## monoclinic Si₅H₉NOCr (space group No. 14)
ML-r2SCAN+rVV10 results
m_e*: 4 mₑ